These calculated values have been blurred a little, so none is exact

We ran approximate HSE06 on the P_C-P_C pair in cubic diamond (C) (remark: P_C–P_C(0) has rearranged away from the named sites; the host may rearrange around P_C–P_C(0)) and found that its ε(+2/0) − E_V is 2.98 eV.

When substitutional Si on the Zr sublattice next to a Ti_Zr substitution in monoclinic ZrO2 is calculated with approximate HSE06, the binding energy (positive if they attract) (Si_Zr(+1) + Ti_Zr(0) → Si_Zr–Ti_Zr(+1)) is 0.43 eV.

We ran approximate HSE06 on one Mg atom in place of a host Al atom adjacent to Mg on the Al sublattice in rhombohedral LaAlO3 in R-3c (remark: the host may rearrange around Mg_Al–Mg_Al(0)) and found that its transition level above valence band (0/-2) is -0.08 eV.

When the Be_Ga-S_O complex in β-Ga2O3 in C2/m is calculated with approximate HSE06, the transition level above valence band (+1/-1) is 1.95 eV.

We ran approximate HSE06 on the As-on-Ga substitution directly beside substitutional Te on the As site in ZB GaAs and found that its binding energy at E_F = mid-gap is 0.32 eV.

When Si on Hf's site next to a vacancy of Hf in HfSiO4 in I41/amd is calculated with approximate HSE06 (remark: the host may rearrange around Si_Hf–v_Hf(+2); the host may rearrange around v_Hf(+2)), the energy released by the reaction Si_Hf(0) + v_Hf(+2) → Si_Hf–v_Hf(+2) is 1.86 eV.

When a vacancy of O next to interstitial H in rutile (TiO2) is calculated with approximate HSE06 (remark: sensitive to the host's soft mode; v_O–H_i(+3) may not be converged), the defect-pair binding energy for v_O(+2) + H_i(+1) → v_O–H_i(+3) is -0.31 eV.

We ran approximate HSE06 on a single H interstitial in the first coordination shell of a vacant O site in Si2N2O in Cmc21 (remark: the atom fills the vacancy) and found that its transition level above valence band (+1/-1) is 4.25 eV.

When Bi on Si's site next to Sb on Si's site in diamond cubic Si in Fd-3m is calculated with approximate HSE06, the reaction energy gain for Bi_Si(0) + Sb_Si(+1) + e⁻ → Bi_Si–Sb_Si(0) is -0.22 eV.

When N on interstitial sites in the +1 charge state in fluorite CaF2 (unpaired electrons: 2) is calculated with approximate r2SCAN, the kinetic barrier to long-range diffusion (in all three dimensions) is 0.68 eV.

When diffusing N interstitials carrying total charge +1 in MgO in Fm-3m (rock-salt, unpaired electrons: 2) is calculated with approximate r2SCAN, the migration barrier (in all three dimensions) is 2.85 eV.

We ran approximate HSE06 on Ba on Hf's site next to Mg on Hf's site in monoclinic HfO2 (remark: the host may rearrange around Ba_Hf–Mg_Hf(0); the host may rearrange around Ba_Hf(0)) and found that its binding energy for all-neutral constituents is 1.26 eV.